Estimates for ideal, clean interfaces

ML-r²SCAN+rVV10 predicts that rhombohedral NiCl₂ (0001)/tetragonal SnF₄ (001) has a work of interfacial separation of 0.1 J m-2.
ML-r²SCAN+rVV10 predicts that Cd (0001) on NbC (110) (remark: this method has passed no lab check, and failed one on pairs that react) has a work of separation (WoS) of 2.1 J m-2.
ML-r²SCAN+rVV10 predicts that Pm-3m RuAl(111) on Pm-3m NiAl(111) has a work of interfacial separation of 6.7 J m-2.
ML-r²SCAN+rVV10 predicts that monoclinic TiO (201)/cubic SrF₂ (110) (remark: this method failed a lab check: work of separation) has a work of interfacial separation of 1.1 J m-2.
ML-r²SCAN+rVV10 gives P-62m CaAgAs(10-10) on P63mc CdS(0001)A a work of interfacial separation of 1.3 J m-2.
ML-r²SCAN+rVV10 predicts that hexagonal Mg (0001)/hcp Tl (101̄1) has a work of interfacial separation of 1 J m-2.
ML-r²SCAN+rVV10 predicts that bcc Li (110)/tetragonal Ga₂AsP (112) [zincblende (110)] (remark: this method failed a lab check: work of separation) has a work of interfacial separation of 1.7 J m-2.
ML-r²SCAN+rVV10 predicts that hexagonal Nb₃Se₄ (101̄0)/tetragonal Ti₄O₅ (101) has a work of interfacial separation of 1.9 J m-2.
ML-r²SCAN+rVV10 predicts that hexagonal YCu₅ (101̄0)/fcc Pt (111) has a work of interfacial separation of 4.5 J m-2.
ML-r²SCAN+rVV10 gives cubic Cu₃Au (100)/tetragonal Fe₂B (211) a work of interfacial separation of 3.7 J m-2.
ML-r²SCAN+rVV10 predicts that cubic MgAu (100)/tetragonal Nb₅Se₄ (110) has a work of interfacial separation of 1.4 J m-2.
ML-r²SCAN+rVV10 gives C40 TaGe₂ (0001)/cubic YZn (111) a work of interfacial separation of 2.8 J m-2.
ML-r²SCAN+rVV10 predicts that cubic Ir (100)/hexagonal NbB₂ (101̄1) has a work of interfacial separation of 4.7 J m-2.
ML-r²SCAN+rVV10 gives cubic ScSe (100)/α-Ti₃AlC₂ (0001) a work of interfacial separation of 2.5 J m-2.
ML-r²SCAN+rVV10 gives P63/mmc Mo2GaC(10-10) on Fd-3m TiW(100) [bcc (100)] a work of interfacial separation of 4.2 J m-2.
ML-r²SCAN+rVV10 predicts that Cmcm VB(010) on I4/mmm In(101) has a work of interfacial separation of 3.1 J m-2.
ML-r²SCAN+rVV10 gives cubic Mo₃Ge (100)/TiSi₂ (010) (Cmcm) a work of interfacial separation of 4.6 J m-2.
ML-r²SCAN+rVV10 gives Ir (001) on LiYF₄ (101) (remark: this method failed a lab check: a work of adhesion's change between two substrates) a work of separation (WoS) of 0.6 J m-2.
ML-r²SCAN+rVV10 predicts that tetragonal PtS (001)/cubic SrTe (100) has a work of interfacial separation of 0.4 J m-2.
ML-r²SCAN+rVV10 gives orthorhombic BaPd (010)/cubic CsCl (110) (remark: this method failed a lab check: work of separation) a work of interfacial separation of 0.3 J m-2.
ML-r²SCAN+rVV10 gives Rh (111) on MgWO₄ (010) (remark: this method failed a lab check: a work of adhesion's change between two substrates) a work of separation (WoS) of 0.9 J m-2.
ML-r²SCAN+rVV10 gives Ru (0001) on TiSi-terminated Ti₅Si₃ (0001) (remark: this method has passed no lab check, and failed one on pairs that react) a work of separation (WoS) of 5.3 J m-2.
ML-r²SCAN+rVV10 gives fcc Th (111)/orthorhombic PtGe (101) a work of interfacial separation of 3.2 J m-2.
ML-r²SCAN+rVV10 gives tetragonal MgF₂ (101)/hexagonal BeO (101̄0) a work of interfacial separation of 1.5 J m-2.